Task: estimate the ML-r2SCAN result for Sc2GeO5 in P4mm.
Answer: hole DOS mass m$_{dh}$ 3.88 m0

Task: estimate the ML-r2SCAN result for Ge5 K4 O12 in No. 15.
Answer: predicted band gap volume deformation potential -2.91 eV

Task: estimate the ML-r2SCAN+rVV10 result for δ-NbN(100) deposited on bcc Nb(110).
Answer: contact potential difference -1.60 eV

Task: estimate the ML-r2SCAN result for Ga14 Lu7 Na2 Pd1 in No. 187.
Answer: v$_l$ 3.94 km s⁻¹